crystal; method; remark; result
cubic RbMnF3(110) on a cubic CdS(100) substrate; ML-r²SCAN+rVV10 with HSE06 band edges; -; barrier height for holes going from RbMnF3 to CdS -0.72 eV
Fm-3m KCl(100) on P-4m2 GdGaSb2(100) [zincblende (110)], fit 2; ML-r²SCAN+rVV10 with HSE06 band edges; 4f levels left out; barrier height for holes going from KCl to GdGaSb2 -4.24 eV
tetragonal Si3Ge(112) [diamond structure (110)] on a γ-Sr2GeSe4(100) substrate; ML-r²SCAN+rVV10 with HSE06 band edges; -; barrier height for holes going from Si3Ge to Sr2GeSe4 1.73 eV
Pcca BiGaO3(100) on Pna21 MgSiN2(100); ML-r²SCAN+rVV10 with HSE06 band edges; -; barrier height for holes going from BiGaO3 to MgSiN2 -0.41 eV
Pbca ZnAs(010) on R-3m NaInS2(10-14); ML-r²SCAN+rVV10 with HSE06 band edges; -; barrier height for holes going from ZnAs to NaInS2 2.00 eV
rhombohedral CaCN2(01-12) on a half-Heusler LiAlSi(110) substrate; ML-r²SCAN+rVV10 with HSE06 band edges; -; barrier height for holes going from CaCN2 to LiAlSi -3.02 eV
trigonal CaI2(0001) on a rhombohedral Ba3W2O9(11-23) substrate; ML-r²SCAN+rVV10 with HSE06 band edges; -; barrier height for holes going from CaI2 to Ba3W2O9 0.53 eV
rhombohedral KPrS2(10-14) on a cubic GaP(100) substrate; ML-r²SCAN+rVV10 with HSE06 band edges; 4f levels left out; barrier height for holes going from KPrS2 to GaP -1.49 eV
cubic K2O(110) on a cubic Sc2O3(100) substrate; ML-r²SCAN+rVV10 with HSE06 band edges; -; barrier height for holes going from K2O to Sc2O3 1.95 eV
trigonal Te(10-10) on a TiSi2-type RuAl2(111) substrate; ML-r²SCAN+rVV10 with HSE06 band edges; -; barrier height for holes going from Te to RuAl2 -0.44 eV
α-CdP2(100) on a trigonal SiO2(10-10) substrate; ML-r²SCAN+rVV10 with HSE06 band edges; -; barrier height for holes going from CdP2 to SiO2 3.36 eV
tetragonal Ba2OTe(001) on a tetragonal CuInSe2(101) substrate; ML-r²SCAN+rVV10 with HSE06 band edges; -; barrier height for holes going from Ba2OTe to CuInSe2 -0.08 eV
orthorhombic YCuS2(100) on a tetragonal CaMoO4(101) substrate; ML-r²SCAN+rVV10 with HSE06 band edges; -; barrier height for holes going from YCuS2 to CaMoO4 3.12 eV
Fm-3m KCl(110) on I4/mcm Ba3TiS5(001); ML-r²SCAN+rVV10 with HSE06 band edges; -; barrier height for holes going from KCl to Ba3TiS5 -3.47 eV
X1-La2SiO5(10-1) on a cubic CdSe(110) substrate; ML-r²SCAN+rVV10 with HSE06 band edges; -; barrier height for holes going from La2SiO5 to CdSe -1.72 eV
P63/mmc MoSe2(0001) on C2/m As2Te3(001); ML-r²SCAN+rVV10 with HSE06 band edges; -; barrier height for holes going from MoSe2 to As2Te3 -0.47 eV
rhombohedral Ga2O3(0001) on a monoclinic Te2O5(100) substrate; ML-r²SCAN+rVV10 with HSE06 band edges; -; barrier height for holes going from Ga2O3 to Te2O5 0.66 eV
Fd-3m La2Zr2O7(110) on I-4 InPS4(100); ML-r²SCAN+rVV10 with HSE06 band edges; -; barrier height for holes going from La2Zr2O7 to InPS4 -0.08 eV
cubic SrTe(100) on a rhombohedral MoS2(0001) substrate; ML-r²SCAN+rVV10 with HSE06 band edges; -; barrier height for holes going from SrTe to MoS2 0.83 eV
tetragonal MnF2(100) on a cubic KBr(100) substrate; ML-r²SCAN+rVV10 with HSE06 band edges; -; barrier height for holes going from MnF2 to KBr 0.23 eV
R-3m CdCl2(0001) on C2/c YNbO4(010); ML-r²SCAN+rVV10 with HSE06 band edges; -; barrier height for holes going from CdCl2 to YNbO4 -0.49 eV
orthorhombic P(010) on an orthorhombic NdGaO3(001) substrate; ML-r²SCAN+rVV10 with HSE06 band edges; 4f levels left out; barrier height for holes going from P to NdGaO3 3.30 eV
anti-bixbyite Mg3P2(100) on a cubic SrF2(110) substrate; ML-r²SCAN+rVV10 with HSE06 band edges; -; barrier height for holes going from Mg3P2 to SrF2 5.79 eV
rhombohedral YOF(0001) on a rock-salt LiI(110) substrate, coincidence cell 2; ML-r²SCAN+rVV10 with HSE06 band edges; -; barrier height for holes going from YOF to LiI -2.23 eV